According to ML-r²SCAN, In3Pd4Ba2P [C2, monoclinic] has a DOS at EF of 0.423 per eV per atom.
At the ML-HSE06 level, LuGa3B4O12 [R32, rhombohedral] shows a magnetization M of 0.000 μB/atom.
According to ML-HSE06, TlCuSO5H [P2_1/m, monoclinic] has a reflectivity below the band gap of 0.079.
According to ML-r²SCAN+rVV10, P42/nmc HfO2(001) on Fm-3m Mg2Ge(110) has a smallest cross-interface atomic separation of 1.99 angstrom.
At the ML-r²SCAN level, SnNi12Mn3 [P4/mmm, tetragonal] shows an optical dielectric constant (real part, 633 nm) of -3.2.
According to ML-r²SCAN+rVV10 and r²SCAN, AlY2LaBa2Se3S5 [P1, triclinic] has a total infrared intensity of 5316 km/mol.
According to ML-r²SCAN, MgCuAl [P-62m] has an elastic stiffness constant C11 of 145 GPa.
At the ML-r²SCAN level, Al6In5Ga9Sn5 [P-1] shows an absorption cross section per particle volume (C_abs/V) for a small sphere immersed in water, 400 to 700 nm of 5.35 μm²/μm³.